# Surrogate-model predictions for materials that may not exist

Within ML-r2SCAN meta-GGA, the ScAs–H-terminated diamond(001) interface is found to have an interface energy E_int of 1.7 J m⁻².
Sn on ZnO(000-1) was studied in ML-r2SCAN meta-GGA, where its interface energy E_int equals 0.7 J m⁻².
Within ML-r2SCAN meta-GGA, Co2P on AlN(10-10) is found to have an interface energy E_int of 2.3 J m⁻².
Within ML-r2SCAN meta-GGA, the ZrGe₂–SiGe(001) interface is found to have an interface energy E_int of 1.0 J m⁻².
Within ML-r2SCAN meta-GGA, the Gd₅Si₃–GaN(101̄0) interface is found to have an interface energy E_int of 0.1 J m⁻².
the CaAl₂–F-terminated diamond(111) interface was studied in ML-r2SCAN meta-GGA, where its interface energy E_int equals -5.2 J m⁻².
the ScRu–4H-SiC(0001) interface was studied in ML-r2SCAN meta-GGA, where its interface energy E_int equals 1.2 J m⁻².
Within ML-r2SCAN meta-GGA, the Y–3C-SiC(001) interface is found to have an interface energy E_int of 0.8 J m⁻².
the Ga₅Si₃–InAs(110) interface was studied in ML-r2SCAN meta-GGA, where its interface energy E_int equals 0.6 J m⁻².
Within ML-r2SCAN meta-GGA, the PdZn–In₂AsP(110) interface is found to have an interface energy E_int of 0.8 J m⁻².
the ScGa₂–AlN(0001̄) interface was studied in ML-r2SCAN meta-GGA, where its interface energy E_int equals 1.7 J m⁻².
Within ML-r2SCAN meta-GGA, the Yb₃Si₅–BAs(110) interface is found to have an interface energy E_int of 0.4 J m⁻².
Within ML-r2SCAN meta-GGA, the Ni₂Ga₃–GaP(110) interface is found to have an interface energy E_int of 1.2 J m⁻².
the LaIr₂–InP(001) interface was studied in ML-r2SCAN meta-GGA, where its interface energy E_int equals -0.1 J m⁻².
Within ML-r2SCAN meta-GGA, Ni2Ge on InAlP2(001) is found to have an interface energy E_int of 0.9 J m⁻².
Within ML-r2SCAN meta-GGA, the ScGa₃–CdS(101̄0) interface is found to have an interface energy E_int of -0.5 J m⁻².
the HfRh–Ge(110) interface was studied in ML-r2SCAN meta-GGA, where its interface energy E_int equals 0.3 J m⁻².
Within ML-r2SCAN meta-GGA, the Ca₂N–O-terminated diamond(001) interface is found to have an interface energy E_int of -4.9 J m⁻².
Within ML-r2SCAN meta-GGA, the Ta₂AlC–4H-SiC(0001̄) interface is found to have an interface energy E_int of 0.5 J m⁻².
the ScGa₂–AlN(0001) interface was studied in ML-r2SCAN meta-GGA, where its interface energy E_int equals 1.6 J m⁻².
the Co₂Si–Si(001) interface, with Cl segregation was studied in ML-r2SCAN meta-GGA, where its interface energy E_int equals 0.7 J m⁻².
Within ML-r2SCAN meta-GGA, the Pt₃Si–In₂AsP(001) interface is found to have an interface energy E_int of 0.4 J m⁻².
the Er₃Si₅–In₂AsP(001) interface was studied in ML-r2SCAN meta-GGA, where its interface energy E_int equals 0.0 J m⁻².
the RhBi–6H-SiC(0001) interface was studied in ML-r2SCAN meta-GGA, where its interface energy E_int equals 0.8 J m⁻².